Machine-learning estimates for materials that may not exist (not simulated directly):

Task: estimate the ML-r2SCAN with HSE06 band edges result for ErSi on α-Ga2O3(0001) (remark: this method failed a lab check; 4f levels left out).
Answer: n-SBH -0.02 eV

Q: What does ML-r2SCAN give for CsY2CuO4 (P-1, No. 2)?
A: The enthalpy of formation is -2.75 eV atom⁻¹.

Q: What does ML-r2SCAN+rVV10 with HSE06 band edges give for the hexagonal Hf5Ge3(10-10)/orthorhombic Ca2Si(100) interface (remark: this method failed a lab check)?
A: The n-SBH is 0.12 eV.

Task: estimate the ML-HSE06+SOC result for the SiGe (84.375% Ge)/In0.125Ga0.875As0.875Sb0.125 heterojunction (substrate: GaAs(001)) (remark: this method failed a lab check).
Answer: valence band lineup (Si0.15625Ge0.84375 measured from In0.125Ga0.875As0.875Sb0.125) 0.19 eV